Estimated by a model fitted to DFT

We ran estimated r2SCAN+rVV10 on cubic LaB6 (111) grown on hcp Tl (0001) and found that its work of separation (WoS) is 0.9 J m⁻².

We ran estimated r2SCAN+rVV10 on Immm Nb3B4(001) on Pnma PdGe(101) and found that its work of separation (WoS) is 3.6 J m⁻².

We ran estimated r2SCAN+rVV10 on tetragonal Sr2Nb5O9 (001) grown on tetragonal Hf2Si (101) and found that its work of separation (WoS) is 2.1 J m⁻².

We ran estimated r2SCAN+rVV10 on tetragonal ZrAl3 (001) grown on tetragonal Sr3Ti2O7 (001) (remark: this method failed a lab check: work of separation) and found that its work of separation (WoS) is 2 J m⁻².

When α-Pt2Si (100) grown on hexagonal WN (10-12) is calculated with estimated r2SCAN+rVV10, the work of separation (WoS) is 3.8 J m⁻².

We ran estimated r2SCAN+rVV10 on bcc Na (111) grown on monoclinic ScNbO4 (010) (remark: this method failed a lab check: work of separation) and found that its work of separation (WoS) is 0.7 J m⁻².

When monoclinic NbTe2 (10-1) grown on cubic ScPt3 (100) is calculated with estimated r2SCAN+rVV10, the work of separation (WoS) is 1.6 J m⁻².

When delafossite PtCoO2 (11-20) grown on orthorhombic Zr3AlN (001) is calculated with estimated r2SCAN+rVV10, the work of separation (WoS) is 3.8 J m⁻².

When fcc Cu (110) grown on hexagonal C (0001) is calculated with estimated r2SCAN+rVV10, the work of separation (WoS) is 0.5 J m⁻².

When Zr (0001)/BaF2 (110) is calculated with estimated r2SCAN+rVV10 (remark: this method failed a lab check: a work of adhesion's change between two substrates), the interfacial cleavage energy is 0.9 J m⁻².

We ran estimated r2SCAN+rVV10 on orthorhombic Co2Si (001) grown on orthorhombic BaSiO3 (001) (remark: this method failed a lab check: work of separation) and found that its work of separation (WoS) is 1 J m⁻².

We ran estimated r2SCAN+rVV10 on Fd-3m YNi2(100) on Fm-3m Ir(110) and found that its work of separation (WoS) is 4.6 J m⁻².

When hexagonal Ti (10-11) grown on orthorhombic YGe (010) is calculated with estimated r2SCAN+rVV10, the work of separation (WoS) is 3.1 J m⁻².

When tetragonal BaNb7O9 (001) grown on cubic VH2 (110) is calculated with estimated r2SCAN+rVV10, the work of separation (WoS) is 1.8 J m⁻².

When tetragonal TiAlN2 (001) [rock salt (100)] grown on cubic TiPtSn (100) is calculated with estimated r2SCAN+rVV10 (remark: this method failed a lab check: work of separation), the work of separation (WoS) is 1.9 J m⁻².

When A-type Nd2O3 (01-11) grown on rhombohedral Bi2Te3 (0001) is calculated with estimated r2SCAN+rVV10, the work of separation (WoS) is 0.4 J m⁻².

We ran estimated r2SCAN+rVV10 on tetragonal BaWO4 (001) grown on trigonal SrMg2Sb2 (0001) and found that its work of separation (WoS) is 0.7 J m⁻².

When Fm-3m Cu(100) on Pnma PdGe(011) is calculated with estimated r2SCAN+rVV10, the work of separation (WoS) is 2.4 J m⁻².

When cubic CoAl (110) grown on rhombohedral Ca2PI (10-14) is calculated with estimated r2SCAN+rVV10 (remark: this method failed a lab check: work of separation), the work of separation (WoS) is 1.1 J m⁻².

We ran estimated r2SCAN+rVV10 on orthorhombic LaScO3 (001) grown on cubic GaAs (110) and found that its work of separation (WoS) is 1.3 J m⁻².

We ran estimated r2SCAN+rVV10 on I4/mmm Ba4Sb2O(001) on C2/c BiVO4(010) and found that its work of separation (WoS) is 1 J m⁻².

When Be (0001)/Ta-terminated Ta2N (10−11) is calculated with estimated r2SCAN+rVV10 (remark: this method has passed no lab check, and failed one on pairs that react), the interfacial cleavage energy is 3.9 J m⁻².

We ran estimated r2SCAN+rVV10 on Hf (0001)/PtSi (111) (remark: this method has passed no lab check, and failed one on pairs that react) and found that its interfacial cleavage energy is 4.1 J m⁻².

We ran estimated r2SCAN+rVV10 on P6/mmm MgB2(10-10) on Fm-3m MgO(100) (remark: this method failed a lab check: work of separation) and found that its work of separation (WoS) is 2.1 J m⁻².